- tetragonal InBi3 in I4/mmm: ML-DFT-r2SCAN (remark: probably metallic, and in good metals electrons carry most of the heat) minimum lattice thermal conductivity 0.240 W/(m K)
- triclinic Cu13Ga2 in P-1: ML-DFT-r2SCAN (remark: probably metallic, and in good metals electrons carry most of the heat) minimum lattice thermal conductivity 1.02 W/(m K)
- cubic Zr2NbCl9 in F-43m: ML-r2SCAN+rVV10 minimum lattice thermal conductivity 0.446 W/(m K)
- Ti4GaC3 MAX phase: ML-DFT-r2SCAN (remark: probably metallic, and in good metals electrons carry most of the heat) minimum lattice thermal conductivity 2.07 W/(m K)
- tetragonal Ca3Y2AlGa4 in P4/mmm: ML-DFT-r2SCAN (remark: probably metallic, and in good metals electrons carry most of the heat) minimum lattice thermal conductivity 0.677 W/(m K)
- tetragonal BaPt3B in P4/nmm: ML-DFT-r2SCAN (remark: probably metallic, and in good metals electrons carry most of the heat) minimum lattice thermal conductivity 0.583 W/(m K)
- triclinic Ti2CoPd11Pt2 in P-1: ML-DFT-r2SCAN (remark: probably metallic, and in good metals electrons carry most of the heat) minimum lattice thermal conductivity 0.89 W/(m K)
- monoclinic Cu14Ge7H10C8O33 in Pm: ML-DFT-r2SCAN minimum lattice thermal conductivity 0.94 W/(m K)
- orthorhombic Ru2CuIn in Fmm2: ML-DFT-r2SCAN (remark: probably metallic, and in good metals electrons carry most of the heat) minimum lattice thermal conductivity 0.93 W/(m K)
- MgIn3Ga2 in C2/m: ML-DFT-r2SCAN (remark: probably metallic, and in good metals electrons carry most of the heat) minimum lattice thermal conductivity 0.388 W/(m K)
- Hf3Mn2Pt in P4/mmm: ML-DFT-r2SCAN (remark: probably metallic, and in good metals electrons carry most of the heat) minimum lattice thermal conductivity 0.813 W/(m K)
- orthorhombic TiTa6Si5 in Immm: ML-DFT-r2SCAN (remark: probably metallic, and in good metals electrons carry most of the heat) minimum lattice thermal conductivity 1.07 W/(m K)
- orthorhombic HfFeClN in Cmcm: ML-DFT-r2SCAN (remark: probably metallic, and in good metals electrons carry most of the heat) minimum lattice thermal conductivity 0.710 W/(m K)
- tetragonal YIrAl5 in P4/mmm: ML-DFT-r2SCAN (remark: probably metallic, and in good metals electrons carry most of the heat) minimum lattice thermal conductivity 1.10 W/(m K)
- orthorhombic MgRhSi3 in Imm2: ML-DFT-r2SCAN (remark: probably metallic, and in good metals electrons carry most of the heat) minimum lattice thermal conductivity 1.02 W/(m K)
- tetragonal Mn2Ir2Ni2InGa in P-4m2: ML-DFT-r2SCAN (remark: probably metallic, and in good metals electrons carry most of the heat) minimum lattice thermal conductivity 0.91 W/(m K)